Estimated by a model fitted to DFT

| Crystal | Functional | Remark | W_sep [J m⁻²] |
|---|---|---|---|
| Rh (111)/ZrO2 (111) (baddeleyite structure) interface | ML-estimated r2SCAN+rVV10 | this method failed a lab check: a work of adhesion's change between two substrates | 1.4 |
| tetragonal Ba3In2O6 (001) with a tetragonal Sn (110) overlayer | ML-estimated r2SCAN+rVV10 | this method failed a lab check: work of separation | 0.8 |
| tetragonal TiH2 (101) with a cubic ThRh3 (110) overlayer | ML-estimated r2SCAN+rVV10 | - | 3.5 |
| P4/mmm TiAl(110) on I-42d AgInTe2(001) | ML-estimated r2SCAN+rVV10 | this method failed a lab check: work of separation | 1.8 |
| cubic PrMg2 (100) with a tetragonal TaRu (110) overlayer | ML-estimated r2SCAN+rVV10 | - | 2.9 |
| C2/m Ni3Sn4(100) on P63/mmc Ti(0001) | ML-estimated r2SCAN+rVV10 | - | 4 |
| cubic PtAs2 (110) with an orthorhombic WTe2 (001) overlayer | ML-estimated r2SCAN+rVV10 | this method failed a lab check: work of separation | 0.5 |
| rhombohedral KYS2 (10-14) with a cubic Ge (110) overlayer | ML-estimated r2SCAN+rVV10 | - | 0.6 |